Estimated by a model fitted to DFT

P42/nmc HgI2(001)/P4/nmm NaMgAs(001) / surrogate r²SCAN+rVV10 / ideal work of separation: 0.4 J m⁻²
Pm-3m LaCd(100)/I4/mmm Hf3Te2(001) / surrogate r²SCAN+rVV10 / ideal work of separation: 1.3 J m⁻²
Fd-3m LiZn(111)/Cmcm TiSi2(021) / surrogate r²SCAN+rVV10 / ideal work of separation: 1.8 J m⁻²
Cmcm CaSO4(100) on P-3m1 SrZn2P2(0001) / surrogate r²SCAN+rVV10 / ideal work of separation: 0.4 J m⁻²
Fddd TiSi2(111)/Fm-3m Rh(111) / surrogate r²SCAN+rVV10 / ideal work of separation: 4.4 J m⁻²
Imm2 Cu2SnTe3(101)/Cmcm ZrGe2(010) / surrogate r²SCAN+rVV10 / ideal work of separation: 1.3 J m⁻²
Fm-3m Be2C(111)/P4bm Ba2TiSi2O8(110) / surrogate r²SCAN+rVV10 / ideal work of separation: 1.8 J m⁻²
P4/mmm MnPd(001)/I4/mcm Ni2B(101) / surrogate r²SCAN+rVV10 / ideal work of separation: 3.9 J m⁻²